Neural-network predictions (not simulated directly).

Task: estimate the ML-r²SCAN+rVV10 with HSE06 band edges result for Pm-3m CoAl(110) on Fd-3m MgRh2O4(100) (remark: this method failed a lab check).
Answer: barrier height ΦBn 1.7 eV

Q: What does ML-r²SCAN+rVV10 with HSE06 band edges give for cubic HfRu(100) deposited on tetragonal ScPO₄(110) (remark: this method failed a lab check)?
A: The barrier height ΦBn is 1.5 eV.

Task: estimate the ML-r²SCAN+rVV10 with HSE06 band edges result for cubic FeCo(110) deposited on cubic MgF₂(111) (remark: this method failed a lab check).
Answer: barrier height ΦBn 3.4 eV

Task: estimate the ML-r²SCAN+rVV10 with HSE06 band edges result for α-Al(110) deposited on tetragonal Cu₂ZnGeSe₄(101) (remark: this method failed a lab check).
Answer: barrier height ΦBn 0.2 eV